Learned estimates of DFT results for materials that may not exist:

Calculations on monoclinic K2 S6 Sn1 Y2 (space group C2/m) (for T = 300 K) with ML-r²SCAN+rVV10 yield a lattice contribution to thermal conductivity in the isotopically pure limit of 2.47 W/m-K.
With ML-r2SCAN, we obtain for rhombohedral Cr1 Na1 O4 Ti1 (space group R3m) an isotope-pure κph at T = 300 K, averaged over directions (BTE, r2SCAN) of 7.9 W/m-K.
Calculations on orthorhombic Se13 Sr2 V2 Zn2 (space group Amm2) (for T = 300 K) with ML-r²SCAN+rVV10 yield a lattice contribution to thermal conductivity in the isotopically pure limit of 0.55 W/m-K.
Calculations on orthorhombic Fe1 O7 Sm3 (space group Amm2) (for T = 300 K) with ML-r2SCAN yield a lattice contribution to thermal conductivity in the isotopically pure limit of 2.55 W/m-K.
With ML-r2SCAN, we obtain for orthorhombic Al1 As2 Na1 Rb2 (space group Ibam) an isotope-pure κph at T = 300 K, averaged over directions (BTE, r2SCAN) of 1.91 W/m-K.
Calculations on orthorhombic Gd1 N1 S1 (space group P21212) (for T = 300 K) with ML-r2SCAN yield a lattice contribution to thermal conductivity in the isotopically pure limit of 5.3 W/m-K.
Calculations on BiTa7O19 (space group P1) (temperature: 300) with ML-r2SCAN yield an isotope-pure κph at T = 300 K, averaged over directions (BTE, r2SCAN) of 2.38 W/m-K.
With ML-r²SCAN+U, we obtain for trigonal Ca1 F6 Ni1 Zn1 (space group P-31c) (for T = 300 K) a lattice contribution to thermal conductivity in the isotopically pure limit of 5.4 W/m-K.
Calculations on orthorhombic Cl4 Li2 Mg1 (space group Imma) with ML-r2SCAN yield an isotope-pure κph at T = 300 K, averaged over directions (BTE, r2SCAN) of 2.57 W/m-K.
Calculations on monoclinic Fe3 Se1 Te2 (space group Cc) with ML-r2SCAN yield an isotope-pure κph at T = 300 K, averaged over directions (BTE, r2SCAN) of 4.2 W/m-K.
Calculations on triclinic tricalcium tungstate (space group P1) (temperature: 300) with ML-r2SCAN yield an isotope-pure κph at T = 300 K, averaged over directions (BTE, r2SCAN) of 3.3 W/m-K.
Calculations on orthorhombic As3 In2 Rb2 Sb7 Si1 (space group Pmmm) (temperature: 300) with ML-r2SCAN yield an isotope-pure κph at T = 300 K, averaged over directions (BTE, r2SCAN) of 0.89 W/m-K.
Calculations on orthorhombic As1 Cd2 Cl1 (space group Pbam) with ML-r²SCAN+rVV10 yield an isotope-pure κph at T = 300 K, averaged over directions (BTE, r2SCAN) of 0.76 W/m-K.
With ML-r²SCAN+rVV10, we obtain for PoSe2O8 (space group C2/c) an isotope-pure κph at T = 300 K, averaged over directions (BTE, r2SCAN) of 1.32 W/m-K.
With ML-r2SCAN, we obtain for CaMgMo6S8 (space group P1) (at 300 K) a lattice contribution to thermal conductivity in the isotopically pure limit of 1.59 W/m-K.
With ML-r²SCAN+U, we obtain for monoclinic Ba2 Mn1 Mo1 O6 (space group P21/c) (for T = 300 K) a lattice contribution to thermal conductivity in the isotopically pure limit of 2.11 W/m-K.